Predictions of a model fitted to DFT for real and hypothetical materials.

Compound; Symmetry; Functional; net spin moment [μ_B/atom]
cubic gold indium iron telluride (AuInFe₄Te₈); F-43m; ML-r²SCAN; 0.001
Eu16Sb7AsO4; P1; ML-r²SCAN+rVV10; 2.340
hexagonal ordered AlNi₅Se₀.₆S₀.₄; P6₃/mmc; ML-r²SCAN; 0.022
triclinic indium tantalum tungsten oxide (In₇TaW₁₂O₄₈); P1; ML-r²SCAN; 0.026
Ca2NiV2O9; P-1; ML-r²SCAN+U; 0.001
orthorhombic copper molybdenum oxide (CuMo₆O₁₅); Pmc2₁; ML-r²SCAN; 0.001
Ba2PaAmO6; Fm-3m; ML-r²SCAN; 0.547
MnPdSeO6; P-31c; ML-r²SCAN+U; 0.000
tetragonal copper rhodium aluminum sulfide (Cu₂RhAlS₄); I-4; ML-r²SCAN+rVV10; 0.000
tetragonal barium cobalt fluoride (BaCo₂F₁₁); I4/mcm; ML-r²SCAN; 0.041
monoclinic CdCl₄ITl₃; C2/m; ML-r²SCAN+rVV10; 0.000
cubic Co₂Ge₂Si₃Sr₃; Fm-3m; ML-r²SCAN; 0.001